orthorhombic SnRh5W2 (Pbam, orthorhombic) was studied in ML-r2SCAN, where its lowest bulk plasmon energy equals 17 eV.